A fitted model's guesses for known or invented materials (not first-principles results)

Calculations on Ba₆MgAg (I4/mmm, tetragonal) with ML-r²SCAN yield an interband ε_2 at 2 eV of 8.0.

Calculations on SrAu₆Al (P4/mmm, tetragonal) with ML-r²SCAN yield an interband ε_2 at 2 eV of 9.7.

Calculations on Pa₂W₃Si₄ (P2₁/c, monoclinic) with ML-r²SCAN yield an interband ε_2 at 2 eV of 20.5.

With ML-r²SCAN, we obtain for CuAuSn (Fmmm, orthorhombic) an interband ε_2 at 2 eV of 19.6.